Properties predicted by machine learning for materials that may not exist.

compound, space group, system, method, remark, result
"a-ZrO2 covered by crystalline Hf3AlN4, with 4.5 O/nm² at the interface", -, -, ML-r2SCAN, a learned potential made the glass, work of separation with slabs frozen at the interface geometry 5.53 J/m2
P63/mmc Be(0001)/R-3m Ba3As2O8(0001) Schottky contact, -, -, ML-r²SCAN+rVV10 with HSE06 band edges, this method failed a lab check, barrier height ΦBn 4.84 eV
MgZn3Te4, "C2, #5", -, ML-HSEsol, -, high-frequency relative permittivity 6.75
glassy Ge39As19Se42, -, -, ML-r2SCAN, a learned potential made the glass, static relative permittivity 16.3
ErIrZn4, "P321, #150", -, ML-r2SCAN, -, electron-phonon resistivity at 300 K 45.9 uOhm cm
AlAs0.875P0.125/ZnSe0.9375Te0.0625 on GaAs(110), -, -, ML-HSE06 + spin-orbit coupling, this method failed a lab check, valence band discontinuity ΔEv (positive if higher in AlAs0.875P0.125) 0.33 eV
ScAgMgTe3, P21/m, -, ML-r²SCAN+rVV10, -, elastic shear modulus 19.4 GPa
(11-20) K2LiGaF6 surface, "R-3m, #166", -, ML-r2SCAN, -, E_surf 0.44 J/m2
(100) La2Pd2Bi surface, "P4/mbm, #127", -, ML-r2SCAN, -, E_surf 0.96 J/m2
Cs10Li2Ag4P2O9, "P-1, #2", -, ML-r2SCAN, without LO-TO splitting, maximum zone-center phonon frequency (no LO-TO splitting) 982 1/cm
BaMgS2, "P21/c, #14", 300 K, ML-r2SCAN, -, kL (no isotope scattering) 1.39 W/m·K
CsIn(SeO4)2, "P-3, #147", -, ML-r2SCAN, -, "isotope-pure κph at T = 300 K, averaged over directions (BTE, r2SCAN) 1.07 W/m·K"
amorphous Co92Nb8, -, -, ML-r2SCAN, a learned potential made the glass, mass density (ρ) 8.93 g/cm³
junction between β-In0.25Ga1.75O3 and β-Al0.75Ga1.25O3 (substrate: β-Al0.5In0.25Ga1.25O3(010)), -, -, an ML model of a dielectric-dependent hybrid + spin-orbit coupling, this method failed a lab check, conduction band discontinuity ΔEc (positive if higher in β-Al0.75Ga1.25O3) 0.97 eV
ScGeMo4O12, "I4/mmm, #139", -, ML-r²SCAN+U, -, hole effective mass mp* 2.45 m₀
Ba16Po11Bi12Se33Cl4, P1, -, ML-r²SCAN+rVV10, -, hole effective mass mp* 0.90 m₀
(110) BaBi2Al4O12 surface, "I4/m, #87", from the bulk band edges, ML-HSE06, -, ionization energy 6.78 eV
Ca8(NH2)8ClF7, "P1, #1", -, ML-r2SCAN, -, predicted band-gap energy 3.96 eV
glassy 74SnO2-19GeO2-7SiO2 (mol%), -, -, ML-r2SCAN, a learned potential made the glass, static relative permittivity 12.9
MgZrTe3, "P21/m, #11", -, ML-HSE06, -, predicted band-gap energy 0.30 eV
MgCrF6, "R-3, #148", -, ML-HSE06, -, high-frequency relative permittivity 2.36
Y3Ga5O12 garnet, -, -, ML-HSE06, -, high-frequency relative permittivity 3.65
(210) Zn4Sn3W3O2 surface, "P4132, #213", -, ML-r2SCAN, -, E_surf 1.01 J/m2
HfZrO4, I41/a, interstitial H, ML-HSE06, further charges may be stable, (+1/0) charge transition level above the VBM 4.35 eV